Estimates, from a fitted model

Columns: ML-estimated band gap [eV]; ML-estimated modulus of compression [GPa]; ML-estimated melting point T_m [K]; ML-estimated thermal conductivity [W/(m K)]; ML-estimated average volume per atom [Å³]
LiSi1.92Ge0.08N3 is 6.05 170 1783 17.1 9.8
ErSbO4 is 4.27 160 2036 5.6 12.5
Sc4Te7 is 0.42 42 1632 3.48 29
Pr0.99Ce0.01Br3 is 4.65 30 993 0.66 30
Ca2HgMoS6 is 2.05 38 1133 1.01 23
Cs2AgInF6 (Fm-3m) is 4.63 46 1023 1.01 18.6
Sc2Ir4Sn2SiSe15 is 0.88 61 1304 1.71 22
Sn2SbS1.69Se0.31I3 is 1.57 20 676 0.485 33
Li2Eu3HCl4O4 is 2.76 58 1145 2.84 15.8
Ga0.63In1.37Se3 is 2.03 36 1152 1.03 27
Ag2HgSnTe4 is 0.33 40 854 0.80 32
Cd0.7SPb0.3 is 1.91 52 1195 0.97 23
Pb1.83Co0.87Nb1.13O6.39 is 1.81 120 1403 1.37 12.9
InAs0.51Sb0.49 is 0.13 53 945 8.4 31
ErCdCuSe3 is 1.81 54 1290 1.05 24
Cs2Ru3S4O18 is 1.91 33 1033 2.76 14.6
DyV0.75P0.25O4 is 3.67 140 1952 5.8 13.0
CuGe0.25Ti0.75S2 is 0.89 71 1247 1.25 17.6
Cs3In2Br9 is 3.54 12 809 0.444 36
Ba3Y2P4S16 is 3.39 33 1267 1.02 25
RbYO2 is 5.58 90 2135 4.14 17.0
RbSmTe2 is 2.21 28 1540 1.48 38
Tm0.25Sm0.75HSO5 is 6.71 77 1107 1.50 11.4
Tl0.6Ag0.4I is 2.50 19 635 0.223 35
O26H16 is 3.58 10 233 3.06 9.8
CsSnI0.61Br2.39 (Pnma) is 1.80 15 710 0.337 40
MgZn2WO6 is 3.73 160 1634 3.14 10.7
CsGeBiS3.68Te0.32 is 1.70 21 972 0.448 29
Ba3Se4 is 1.75 36 1480 0.81 33
Ti0.7Sn0.3O2 is 3.23 210 1919 9.7 10.9
Rb2Te0.96Sn0.04I6 (P4/mnc) is 1.39 13 785 0.450 43
Cs2MgI4 (Pnma) is 4.83 11 746 0.415 47